Surrogate-model predictions

Compound & Theory & Remark & Ideal work of separation [J m⁻²] \\
\hline
Sr2B2O5(001) grown on ScNiBi(110) & ML-predicted r2SCAN+rVV10 & - & 0.97 \\
LaS(100) grown on RuSb2(110) & ML-predicted r2SCAN+rVV10 & this method failed a lab check: work of separation & 1.48 \\
Al4C3(0001) grown on PbI2(0001) & ML-predicted r2SCAN+rVV10 & - & 0.26 \\
AlSb(111)B grown on PbS(111) & ML-predicted r2SCAN+rVV10 & - & 1.17 \\
R-3m LiPb(11-20) on Pmc21 AlGaN2(100) [wurtzite (11-20)] & ML-predicted r2SCAN+rVV10 & this method failed a lab check: work of separation & 1.12 \\
ZrSiO4(101) with a Sr(111) overlayer & ML-predicted r2SCAN+rVV10 & this method failed a lab check: a work of adhesion's change between two substrates & 1.4 \\
LaInO3(001) with a TiN(001) overlayer & ML-predicted r2SCAN+rVV10 & this method failed a lab check: a work of adhesion's change between two substrates & 1.93 \\
P21/c Sr2B2O5(001) on Pnma GdAlO3(100) & ML-predicted r2SCAN+rVV10 & - & 1.73 \\
BeTe(111)A grown on Li3Sb(111) & ML-predicted r2SCAN+rVV10 & - & 0.86 \\
ScAlO3(110) grown on ZnGeO3(0001) & ML-predicted r2SCAN+rVV10 & - & 1.59 \\
Fd-3m ZnCr2O4(100) on Ima2 Ba2In2O5(100) & ML-predicted r2SCAN+rVV10 & - & 3.49 \\
Imm2 Cu2SnTe3(101) on R-3m PtCoO2(01-12) & ML-predicted r2SCAN+rVV10 & - & 1.13 \\
Fe2B(001) grown on MgS(100) & ML-predicted r2SCAN+rVV10 & this method failed a lab check: work of separation & 1.56 \\
Hf3Si2(100) grown on PdSi(011) & ML-predicted r2SCAN+rVV10 & - & 3.46 \\
K(100) grown on Ca(100) & ML-predicted r2SCAN+rVV10 & - & 0.38 \\
CaMg2Sb2(0001) grown on GaF3(0001) & ML-predicted r2SCAN+rVV10 & - & 2.04 \\
Ti3AlC(100) grown on AgIn5Se8(001) & ML-predicted r2SCAN+rVV10 & this method failed a lab check: work of separation & 2.65 \\
V3B4(110) grown on Ta2Se3(10-1) & ML-predicted r2SCAN+rVV10 & - & 1.16 \\
LaNi2(100) grown on AlTi4N3(0001) & ML-predicted r2SCAN+rVV10 & - & 3.72 \\
FeAs2(001) grown on CaPdF6(01-12) & ML-predicted r2SCAN+rVV10 & - & 2.52 \\
Cu3Al(021) grown on BaCu2S2(100) & ML-predicted r2SCAN+rVV10 & this method failed a lab check: work of separation & 2.05 \\
Fm-3m Ac(110) on P-3m1 Ti2O(10-10) & ML-predicted r2SCAN+rVV10 & - & 2.47 \\
HoTl(111) grown on LuS(100) & ML-predicted r2SCAN+rVV10 & - & 1.35 \\
ZnSb2O6(101) grown on tetragonal ZrO2(100) & ML-predicted r2SCAN+rVV10 & - & 1.44 \\
cubic La(111) grown on CaBr2(010) & ML-predicted r2SCAN+rVV10 & this method failed a lab check: work of separation & 0.55 \\
Nb5N6(10-10) grown on Pt(100) & ML-predicted r2SCAN+rVV10 & - & 4.53 \\
MoN(10-11) grown on WC(11-20) & ML-predicted r2SCAN+rVV10 & - & 4.64 \\
RuAl(110) grown on NbO(100) & ML-predicted r2SCAN+rVV10 & - & 4.52 \\
Ca2Al2O5(010) grown on GaF3(01-12) & ML-predicted r2SCAN+rVV10 & - & 1.79 \\
Ti6O(10-10) grown on rhombohedral Ga2O3(10-11) & ML-predicted r2SCAN+rVV10 & this method failed a lab check: work of separation & 4.29 \\
Ti(10-10) grown on YCu5(10-10) & ML-predicted r2SCAN+rVV10 & - & 3.51 \\
PtSi(100) grown on Tc(0001) & ML-predicted r2SCAN+rVV10 & - & 4 \\